Q: What does ML-r2SCAN meta-GGA give for NbRu₃V₂ in No. 123?
A: The intraband plasma frequency is 4.2 eV.

Q: What does ML-HSE06 hybrid DFT give for Co on Cd's site in CdSnSbP in Cc (remark: further charges may be stable)?
A: The (+/0) defect level above the top of the valence band is 0.0 eV.

Q: What does ML-HSE06 hybrid DFT give for Ca₄K₂LaS₈Y in No. 164?
A: The predicted band-gap energy is 3.2 eV.

Task: estimate the ML model of the study of a defect (r2SCAN, against HSE06's band edges) result for interstitial H in In3GaO6 in Ia-3 (remark: further charges may be stable).
Answer: E_form (mid-gap Fermi level, growth conditions favoring the defect) -0.4 eV

Q: What does ML-r2SCAN+rVV10 with HSE06 band edges give for R-3m Bi2Se3(0001) on F-43m LiAlGe(110)?
A: The VBM of Bi₂Se₃ relative to LiAlGe is -1.1 eV.

Q: What does ML-r2SCAN with HSE06's shift give for amorphous Y47Cu35Hf18 oxide (remark: a learned potential made the glass; this method failed a lab check)?
A: The predicted Tauc gap is 4.1 eV.

Q: What does ML-r2SCAN meta-GGA give for a neutral S vacancy in Mn2SO6 in Pca21 (S-rich)?
A: The formation enthalpy is 6.6 eV.

Task: estimate the ML-r2SCAN+rVV10 result for CoAl(110) on GaN(10−10) (wurtzite structure) (remark: this method failed a lab check).
Answer: work of separation 2.2 J m-2

Task: estimate the ML-r2SCAN meta-GGA result for InPt₇Si₂ in No. 139.
Answer: modulus of rigidity (G) 69 GPa

Task: estimate the ML-r2SCAN meta-GGA result for Ba2Cu2SeSF2 in P4mm (remark: without LO-TO splitting).
Answer: top zone-centre optical mode 296 cm-1

Q: What does ML-r2SCAN+rVV10 with HSE06 band edges give for a KAs(010)/Na₃OCl(110) heterostructure?
A: The VBM of KAs relative to Na₃OCl is 2.2 eV.

Q: What does ML-r2SCAN+rVV10 give for the GeTe bilayer (remark: this method failed a lab check)?
A: The work of separation is 0.34 J m-2.

Q: What does ML-r2SCAN meta-GGA give for a-Al₂O₃ with a RuW metal gate (remark: a learned potential made the glass; this method failed a lab check)?
A: The effective work function (EWF) is 4.2 eV.

Q: What does ML-r2SCAN meta-GGA give for magnesium molybdate(103) in No. 121 (from the bulk band edges)?
A: The E_vac − E_VBM is 8.6 eV.

Task: estimate the ML-r2SCAN+rVV10 result for LaCd(100) on top of cubic ZrO₂(111) (remark: this method failed a lab check).
Answer: work of separation 1.4 J m-2

Task: estimate the ML-r2SCAN meta-GGA result for glassy Zr₃₃Nb₁₉Ge₄₈ (at.%) (remark: a learned potential made the glass).
Answer: ρ 7.0 g cm⁻³

Q: What does ML-r2SCAN meta-GGA give for Cs2Li2ThO4 in C2/m?
A: The electron band mass is 0.7 m_e.

Task: estimate the ML-r2SCAN with HSE06 band edges result for the IrSn₂–ZnTe(001) interface (remark: this method failed a lab check).
Answer: electron injection barrier 1.3 eV

Task: estimate the ML-r2SCAN+D4 result for C₁₀F₆N₂Se in No. 4.
Answer: modulus of rigidity (G) 5 GPa

Task: estimate the ML-r2SCAN+rVV10 result for Al₃Sc(111) on a Mo-ended Mo₂B(001) substrate (remark: this method failed a lab check).
Answer: work of separation 4.0 J m-2

Task: estimate the ML-DD-RSH-CAM result for scandium at the sodium position in Cu$_{3}$NaS$_{2}$ in I$\bar{4}$2d (remark: further charges may be stable).
Answer: (+/0) defect level above the top of the valence band 2.2 eV

Q: What does ML-r2SCAN meta-GGA give for PtCuAgAu in P4mm?
A: The enthalpy of formation is -0.1 eV per atom.

Q: What does ML-r2SCAN with HSE06 band edges give for a Nb_Hf center in hafnium oxide in No. 61 (remark: further charges may be stable)?
A: The (0/-) defect level above the top of the valence band is 4.3 eV.

Task: estimate the ML-r2SCAN+rVV10 result for P63/mmc Pt2B(10-10) on Fmmm Rb2P3(011) (remark: this method failed a lab check).
Answer: work of separation 1.3 J m-2

Task: estimate the ML-r2SCAN meta-GGA result for B₃Hf₂Mo₁₂ReV₃(010) in No. 8.
Answer: vacuum work function 4.2 eV

Task: estimate the ML-r2SCAN meta-GGA result for the CaAl₂–Si(110) interface.
Answer: interface energy per unit area 0.6 J m-2

Task: estimate the ML-r2SCAN meta-GGA result for NbTi₂Zn in No. 123.
Answer: predicted band-gap energy 0.0 eV

Q: What does ML-r2SCAN+rVV10 with HSE06 band edges give for NiO(100) covered by V₅Si₃(101) (remark: this method failed a lab check)?
A: The electron injection barrier is 2.3 eV.

Q: What does ML-r2SCAN meta-GGA give for Ge₂S₇Sb₂ in No. 43?
A: The enthalpy of formation is -0.3 eV per atom.

Task: estimate the ML-r2SCAN+rVV10 result for CaSeTeY(110) in No. 216.
Answer: vacuum work function 2.8 eV

Q: What does ML-r2SCAN+rVV10 with HSE06 band edges give for a ThSiO₄(100)/hexagonal CdS(112̄0) heterostructure?
A: The VBM of ThSiO₄ relative to CdS is -2.0 eV.

Task: estimate the ML-r2SCAN meta-GGA result for Ge₃La₅Zn in No. 193.
Answer: modulus of rigidity (G) 27 GPa